Throughout this document, values are a machine-learned model's estimates of what the named functional would produce, not calculations or measurements. Some random noise has been added.

Question: For a pair of adjacent defects in germanium comprising interstitial Al and an interstitial Al atom (remark: all defects neutral), what is the pairwise binding energy in surrogate HSE06? Answer: 1.2 eV.
Within the surrogate HSE06 approximation, the trap binding energy (last interstitial only, all species neutral, positive if trapped) for the vacancy-dopant cluster Te2V in germanium after capturing one Pt atom in an interstitial position takes the value 2.52 eV.
The surrogate HSE06 prediction for the capture energy (drop in energy on adding one neutral interstitial to the neutral cluster) of an extra Cr atom between lattice sites attached to a vacancy decorated with two Mg on adjacent substitutional sites in Ge (Fd-3m) is 1.48 eV.
For a vacancy whose nearest neighbours include three Ga in Si with interstitial Mo attached, the surrogate HSE06 incremental binding energy (separate cluster and interstitial minus the combined complex, all neutral) is about 2.0 eV.
Surrogate HSE06 association energy (energy released on pairing, with all species neutral) for the first-neighbour pair formed by Se at a site normally held by Si and one C atom in place of a host Ge atom in SiGe, ordered as zinc blende (the real alloy is random): 1.0 eV.
For a system consisting of silicon with Be substituting for Si sitting right next to Ni at an interstitial site, the surrogate HSE06 complex binding energy (sum of the two neutral formation energies minus that of the neutral pair) is about 1.9 eV.
For a complex of an interstitial Ta atom and the H_Ge substitutional defect at nearest-neighbour separation in germanium, surrogate HSE06 gives the pair dissociation energy (energy needed to split the neutral pair into isolated neutral defects) as 2.35 eV.
Next is substitutional Mg on the Ge site and an extra F atom between lattice sites on neighbouring sites in SiGe, ordered as zinc blende (the real alloy is random) (remark: all defects neutral), where surrogate HSE06 puts the defect-defect binding energy at 1.85 eV.
For reference, the surrogate HSE06 pairing energy (isolated neutral defects minus neutral pair, positive if bound) for the first-neighbour pair formed by interstitial Ti and substitutional W on the Si site in silicon is about 1.92 eV.
The surrogate HSE06 number for the neutral-pair binding energy (positive when the pair is more stable than its separate neutral parts) of an extra Fe atom between lattice sites and In occupying one Si site on neighbouring sites in SiGe (F-43m) is 1.02 eV.
The surrogate HSE06 functional places the pairing energy (isolated neutral defects minus neutral pair, positive if bound) for Nb substituting for Ge and an interstitial Li atom in adjacent positions in the SiGe, ordered as zinc blende (the real alloy is random) lattice at 0.7 eV.
The short answer is that the surrogate HSE06 pairing energy (isolated neutral defects minus neutral pair, positive if bound) for Pt on the Ge sublattice in the first coordination shell of an interstitial Mn atom in Ge (Fd-3m) is about 1.93 eV.
For a single F atom replacing Ge adjacent to the Ca_Ge substitutional defect in germanium, we find the surrogate HSE06 neutral-pair binding energy (positive when the pair is more stable than its separate neutral parts) to be about 3.4 eV.
